interface of BaSnO₃ with CaGeO₃, (001) orientation, at the in-plane lattice constant of KNbO₃ / an ML model of a dielectric-dependent hybrid + SOC (remark: this method failed a lab check) / conduction band offset ΔEc (positive if lower in BaSnO₃) 0.27 eV
interface of La₀.₅Bi₀.₅Ga₀.₇₅Sc₀.₂₅O₃ with SrHf₀.₅Zr₀.₅O₃, (001) orientation, at the in-plane lattice constant of YLuO₃ / an ML model of a dielectric-dependent hybrid + SOC (remark: this method failed a lab check) / conduction band offset ΔEc (positive if lower in La₀.₅Bi₀.₅Ga₀.₇₅Sc₀.₂₅O₃) 1.22 eV